Machine-learning estimates for materials that may not exist (not simulated directly):

Calculations on the (20-21) surface plane of CaTiGe3 (P63/mmc) with an ML model of the study of adsorption in HSE06 (starting from r2SCAN's structures) yield a HSE06 adsorption energy of N of -0.73 eV.

Calculations on the (111) surface plane of TiMg6 (Cmcm) with an ML model of the study of adsorption in HSE06+D4 (starting from r2SCAN's structures) yield a CO adsorption energy (HSE06+D4) of -2.23 eV.

With an ML model of the study of adsorption in HSE06 (starting from r2SCAN's structures), we obtain for the (210) surface plane of HfGa2 (Fd-3m) a HSE06 adsorption energy of N of -1.59 eV.

With ML-RPBE, we obtain for the (0001) surface of Fe2Ir3Ge (P-3m1) an energy of oxygen adsorption with the revised Perdew–Burke–Ernzerhof (RPBE) functional of 0.81 eV.

With an ML model of the study of adsorption in HSE06 (starting from r2SCAN's structures), we obtain for the (11-2) surface plane of ScAlCoSn2 (C2/c) a HSE06 adsorption energy of H of -0.66 eV.

Calculations on the (203) surface plane of Pt3PTe (Pnma) with ML-RPBE yield an energy of oxygen adsorption with the revised Perdew–Burke–Ernzerhof (RPBE) functional of 0.57 eV.

Calculations on the (102) surface plane of LiGaTe2 (I-42d) with an ML model of the study of adsorption in HSE06 (starting from r2SCAN's structures) yield a HSE06 adsorption energy of H of 0.73 eV.

With ML-RPBE, we obtain for the (10-11) surface of Tl2ReTcS4 (R-3) an energy of hydrogen adsorption with the revised Perdew–Burke–Ernzerhof (RPBE) functional of 0.43 eV.

Calculations on the (012) surface plane of Cs2Sb2As4Te (P-1) with ML-RPBE yield an energy of hydrogen adsorption with the revised Perdew–Burke–Ernzerhof (RPBE) functional of 0.53 eV.

Calculations on the (01-12) surface of Ti8AlPd3 (R-3m) with an ML model of the study of adsorption in HSE06+D4 (starting from r2SCAN's structures) yield an adsorption energy of hydrogen from HSE06 with the D4 dispersion correction of -1.32 eV.

Calculations on the (001) surface of Y4PdPSe2 (P2/m) with ML-RPBE yield an energy of hydrogen adsorption with the revised Perdew–Burke–Ernzerhof (RPBE) functional of -0.66 eV.

Calculations on the (130) surface of AcSi (Cmcm) with ML-BEEF-vdW, on RPBE's structures yield an energy of adsorption E_ad of hydrogen at the BEEF-vdW level of -0.49 eV.

With an ML model of the study of adsorption in HSE06 (starting from r2SCAN's structures), we obtain for the (001) surface plane of scheelite HfGeO4 a ΔE_ads(OH) at the HSE06 level of 2.03 eV.

Calculations on the (0001) surface of CaZr2Ni9 (R-3m) with ML-RPBE yield an energy of sulfur adsorption with the revised Perdew–Burke–Ernzerhof (RPBE) functional of -2.51 eV.

With ML-r2SCAN meta-GGA, we obtain for the (0001) surface plane of SrTiO3 (R-3) an adsorption energy E_ads of H at the r2SCAN level of 0.79 eV.

With ML-r2SCAN meta-GGA, we obtain for the (0001) surface plane of Co9Mg2Si26 (P-3m1) an adsorption energy E_ads of H at the r2SCAN level of -0.46 eV.

Calculations on the (102) surface plane of YPdAsO (P4/nmm) with ML-r2SCAN meta-GGA yield a CO adsorption energy using the regularized-restored SCAN (r²SCAN) functional of -0.67 eV.

Calculations on the (0001) surface plane of BaPbSn (P3m1) with an ML model of the study of adsorption in HSE06 (starting from r2SCAN's structures) yield a HSE06 adsorption energy of S of -1.59 eV.

With ML-r2SCAN meta-GGA, we obtain for the (100) surface plane of LaVO4 (I41/amd) a CO adsorption energy using the regularized-restored SCAN (r²SCAN) functional of -0.19 eV.

Calculations on the (010) surface plane of In2Ag2ZrTe4 (C222) with an ML model of the study of adsorption in HSE06+D4 (starting from r2SCAN+rVV10's structures) yield an adsorption energy of sulfur from HSE06 with the D4 dispersion correction of 0.18 eV.

With an ML model of the study of adsorption in HSE06+D4 (starting from r2SCAN's structures), we obtain for the (01-1) surface of Mn3Zn3Ga18Co2Rh10 (P1) an adsorption energy of oxygen from HSE06 with the D4 dispersion correction of 0.01 eV.

With an ML model of the study of adsorption in HSE06+D4 (starting from r2SCAN's structures), we obtain for the (112) surface plane of LaAg2Mg2 (P4/nmm) an adsorption energy of oxygen from HSE06 with the D4 dispersion correction of -2.59 eV.

Calculations on the (110) surface plane of HgIn2SnAs4 (Pmn21) with ML-r2SCAN meta-GGA yield an OH adsorption energy using the regularized-restored SCAN (r²SCAN) functional of 0.28 eV.

Calculations on the (10-110) surface plane of Cs2Pd2Mg (R-3m) with ML-r2SCAN meta-GGA yield a H2O adsorption energy using the regularized-restored SCAN (r²SCAN) functional of -0.61 eV.